However they are worded, all statements below give machine-learned estimates of the named method's results, not calculations or measurements. Some random noise has been added.

The short answer is that the surrogate hybrid DFT (HSE06) trapping energy (energy released when the neutral cluster binds one more neutral interstitial) for manganese at an interstitial site attached to a vacancy whose nearest neighbours include two Be in diamond-cubic germanium is 2.6 eV.
Density functional theory with surrogate hybrid DFT (HSE06) puts the incremental interstitial binding energy for one hafnium atom in an interstitial position trapped by a cluster of one Se substituted next to a vacancy in diamond-cubic Ge (remark: all defects neutral) at 3.2 eV.
Going by surrogate hybrid DFT (HSE06), the complex binding energy (energy cost of separating the pair) for neutral pair from neutral constituents for a Bi dopant on a Si site neighboring a Ru dopant on a Si site in zinc blende GeSi (ordered alloy phase) should be 1.4 eV.
In this work, the capture energy (drop in energy on adding one neutral interstitial to the neutral cluster) for an interstitial carbon atom bound to the InV complex in silicon (Si) at the surrogate hybrid DFT (HSE06) level is about 5.0 eV.
Surrogate hybrid DFT (HSE06) puts the overall cluster binding energy (all species neutral, positive when more stable than the fully separated parts) for a single Al2Bi2V defect in diamond-cubic Ge at about 4.1 eV.
Evaluating the incremental interstitial binding energy for the Pt_i defect attached to a vacancy whose nearest neighbours include one S in germanium (remark: all defects neutral) with surrogate hybrid DFT (HSE06) gives 3.2 eV.
Density functional theory with surrogate hybrid DFT (HSE06) puts the E_b (neutral pair from neutral constituents, energy released on pairing) for Hf_i-Nb_i in diamond-cubic germanium at about 1.88 eV.
The sequential binding energy (energy with which the preformed neutral cluster holds one further neutral interstitial) for an extra gold atom between lattice sites added to the dopant-decorated vacancy Mg4V in diamond cubic Si (Fd-3m), according to surrogate hybrid DFT (HSE06), is 4.2 eV.
For diamond cubic Si (Fd-3m) containing a single palladium interstitial attached to a vacancy whose nearest neighbours include one C, the incremental binding energy (separate cluster and interstitial minus the combined complex, all neutral) at the surrogate hybrid DFT (HSE06) level of theory is 4.41 eV.
Evaluating the interstitial trapping energy for interstitial tungsten trapped by the vacancy-centred Al2V cluster in diamond cubic Si (Fd-3m) (remark: all defects neutral) with surrogate hybrid DFT (HSE06) gives about 2.8 eV.
Surrogate hybrid DFT (HSE06) puts the binding energy (positive if they attract) (between neutral defects) for Mg on Si's site next to interstitial F in diamond cubic Si (Fd-3m) at 1.7 eV.
Checked the surrogate hybrid DFT (HSE06) E_b (neutral pair from neutral constituents, > 0 is attractive) for the Cr_i–N_Si complex in zinc-blende SiGe (ordered alloy phase) and got 2.5 eV.
We report the surrogate hybrid DFT (HSE06) cumulative binding energy for a single As2MgV defect in diamond-cubic germanium (Fd3̄m) (remark: all defects neutral) as 4.67 eV.
The surrogate hybrid DFT (HSE06) prediction for the association energy (neutral defects, positive = bound) of a pair made of cobalt in an interstitial position and iron at a substitutional site in Si is about 1.67 eV.
Surrogate hybrid DFT (HSE06) puts the interstitial binding energy (relative to the existing neutral cluster and a distant neutral interstitial, positive if bound) for a vacancy decorated with four Te on adjacent substitutional sites in silicon-I after capturing the S_i defect at 0.5 eV.
